compound  space group  functional  remark  result
ZrSn$_{11}$GeIrSe$_{25}$  P-3m1  ML-DFT-r2SCAN  -  formation enthalpy -0.49 eV per atom
ScCu$_{4}$Ga$_{2}$  R-3m  ML-DFT-r2SCAN  -  Drude plasma frequency 5.56 eV
crystalline Ag3Re on amorphous SiO2  -  ML-DFT-r2SCAN  a learned potential made the glass; this method failed a lab check  effective metal work function 4.09 eV
HoIr2P2  P4/nmm  ML-DFT-r2SCAN  -  modulus of rigidity (G) 69 GPa
amorphous Si57Al43 oxynitride with 16% N  -  ML-r²SCAN+rVV10  a learned potential made the glass  modulus of elasticity in tension 119 GPa
Mo$_{6}$H$_{10}$CuN$_{8}$O$_{6}$  P-1  ML-r²SCAN+rVV10  -  valence-band hole effective mass 5.1 m₀
bilayer TaTe$_{2}$I$_{2}$  -  ML-r²SCAN+rVV10  this method failed a lab check  reversible work of separation per unit interface area 0.243 J m-2
amorphous As61Sb14Zr7S18  -  ML-r²SCAN with HSE06's shift  a learned potential made the glass; this method failed a lab check  predicted Tauc gap 0.78 eV